Output of a DFT surrogate (not simulated directly):

Task: estimate the ML-GGA-PBEsol result for MnCo4SbPdRu (P1).
Answer: formation enthalpy 0.06 eV per atom

Q: What does ML-r²SCAN give for the (0001) surface of KBe2(BO3)F2 (R32)?
A: The surface energy γ is 0.46 J m-2.

Q: What does ML-r²SCAN give for Ca8Mg9Si14As30 (I-4, #82) (remark: without LO-TO splitting)?
A: The maximum zone-center phonon frequency (no LO-TO splitting) is 430 cm^-1.

Task: estimate the ML-r²SCAN+rVV10 result for HgSe (mercury selenide) (P3221, #154).
Answer: direction-averaged coefficient of linear thermal expansion (CLTE) at 300 K 19.4 ppm/K

Q: What does ML-r²SCAN give for a (11-1)-oriented surface of intermetallic Nb4MnRu5 (C2/m, #12)?
A: The vacuum work function is 3.99 eV.

Q: What does ML-r²SCAN+rVV10 with HSE06 band edges give for cubic InSb(110) on a tetragonal CdSiAs2(110) substrate?
A: The valence-band offset (InSb minus CdSiAs2) is 0.39 eV.

Q: What does ML-r²SCAN+rVV10 give for Ca5Pm2TlBi2N2 (P-62m, #189)?
A: The ωp is 2.11 eV.

Task: estimate the ML-r²SCAN result for non-crystalline Si–Ta–O–N (32.8 at.% Si, 3.6 at.% Ta, 41.3 at.% O and 22.2 at.% N) (remark: a learned potential made the glass).
Answer: E_form -2.14 eV per atom

Task: estimate the ML-r²SCAN+rVV10 result for non-crystalline Sn–In–Ga–O (21.4 at.% Sn, 8.2 at.% In, 6.1 at.% Ga and 64.3 at.% O) (remark: a learned potential made the glass).
Answer: E_form -1.79 eV per atom

Q: What does ML-HSE06 give for Rb2AcLaS4 (rubidium actinium lanthanum sulfide) (P1, #1)?
A: The estimated electronic band gap is 3.54 eV.

Task: estimate the ML-r²SCAN+rVV10 result for 1L InSe supported on Pt(100).
Answer: unrelaxed work of separation W_sep 1.39 J m-2

Q: What does ML-r²SCAN+rVV10 give for a neutral silver vacancy in Ba8AgP5 (barium silver phosphide) (P2221, #17) (Ag-rich)?
A: The ΔEf is 0.33 eV.

Q: What does ML-r²SCAN give for Ge6Ir7Al16 (Fm-3m, #225)?
A: The estimated electronic band gap is 0.00 eV.

Task: estimate the ML-r²SCAN result for the (0001) surface of ScF3 (R-3c) (from the bulk band edges).
Answer: IP 11.30 eV

Q: What does ML-r²SCAN+rVV10 give for a (01-12)-oriented surface of TlHg3Cd3GeAs3Se12 (R3, #146)?
A: The surface energy γ is 0.43 J m-2.

Task: estimate the ML-r²SCAN+rVV10 with HSE06 band edges result for 1L WSSe (S side down) supported on Cu(111) (remark: this method failed a lab check).
Answer: n-type barrier height 0.43 eV

Q: What does ML-r²SCAN give for HfCoB (hafnium cobalt boride) (P63/mmc, #194)?
A: The bulk resistivity at room temperature is 33.0 micro-ohm cm.

Task: estimate the ML-r²SCAN result for Sr3Fe3Rh5O15 (strontium iron rhodium oxide) (P21, #4).
Answer: electronic part of the relative permittivity (εel) 6.68

Task: estimate the ML-r²SCAN result for intermetallic La30Sc3Al2In10 (C2/m, #12).
Answer: shear modulus 19.6 GPa

Task: estimate the ML-r²SCAN result for intermetallic Sr2Au6Zn3 (R-3c, #167).
Answer: bulk resistivity at room temperature 33.7 micro-ohm cm

Task: estimate the ML-r²SCAN+rVV10 result for Ba2Ca2P2Se (I4/mmm, #139).
Answer: total (electronic + ionic) dielectric constant 26.8

Task: estimate the ML-r²SCAN+rVV10 with HSE06 band edges result for 1L MoSe2 supported on Rh(110) (remark: this method failed a lab check).
Answer: n-type barrier height 0.87 eV

Q: What does ML-HSE06 + SOC give for the interface of Ga0.125In0.875As with InP0.875As0.125 on InP(001) (remark: this method failed a lab check)?
A: The conduction-band offset (InAs0.125P0.875 minus In0.875Ga0.125As) is 0.40 eV.

Task: estimate the ML-r²SCAN+rVV10 result for a cubic Co2MnSi(110)/fcc Ag(111) stack (remark: this method failed a lab check).
Answer: ideal work of separation 2.64 J m-2

Q: What does ML-r²SCAN with hybrid band edges give for amorphous Sn0.6Ge0.4S2 on GaP (remark: a learned potential made the glass; this method failed a lab check)?
A: The electron injection barrier is 0.33 eV.

Q: What does ML-r²SCAN+rVV10 give for 1L SnS supported on TiN(110)?
A: The unrelaxed work of separation W_sep is 3.32 J m-2.

Task: estimate the ML-r²SCAN result for a (221)-oriented surface of Zr2CoS2 (zirconium cobalt sulfide) (P4/mbm, #127).
Answer: surface energy γ 1.08 J m-2

Q: What does ML-r²SCAN+rVV10 give for a (013)-oriented surface of Cs2LiPSe4 (Fddd, #70)?
A: The IP is 4.48 eV.

Task: estimate the ML-r²SCAN+rVV10 result for bilayer MnBi2Se4 (remark: this method failed a lab check).
Answer: W_sep 0.296 J m-2

Q: What does ML-r²SCAN+rVV10 with HSE06 band edges give for selenium-site vanadium in MgHgSe2 (magnesium mercury selenide) (P3m1, #156) (in the growth that favours it most) (remark: further charges may be stable)?
A: The energy of defect formation with the Fermi level at the gap centre is 3.09 eV.

Task: estimate the ML model of the study of adsorption in HSE06 (starting from r²SCAN's structures) result for a (201)-oriented surface of KV3O6 (potassium vanadium oxide) (Cm, #8).
Answer: HSE06-calculated hydrogen adsorption energy ΔE_H -0.35 eV

Q: What does ML-r²SCAN+rVV10 give for amorphous Cu65Si35 oxide (remark: a learned potential made the glass)?
A: The modulus of elasticity in tension is 67 GPa.